Neural-network predictions for possibly hypothetical materials (not first-principles results)

Crystal  Symmetry  Functional  Mean imaginary part of the interband dielectric function from 800 to 2500 nm
monoclinic Hf-Yb-Au compound Hf2YbAu6  C2/m  ML-r2SCAN  30.6